ML estimates for possibly hypothetical materials (not simulated directly).

According to ML-r²SCAN+U, potassium sodium technetium oxide (KNa₃TcO₅) (space group C2/m, #12) (at 300 K) has a lattice thermal conductivity of 2.0 W/(m K).